Estimated by a model fitted to DFT

formula & space group & case & theory & remark & result \\
\hline
monoclinic HfO2 & - & interstitial Be next to interstitial O & ML-estimated HSE06 & shallow levels aren't counted & transition level above valence band (0/-2) 4.96 eV \\
4H-SiC & P63mc & single Au atom replacing C as a nearest neighbour of C at an interstitial site & surrogate HSE06 & shallow levels aren't counted & transition level above valence band (+1/0) 1.59 eV \\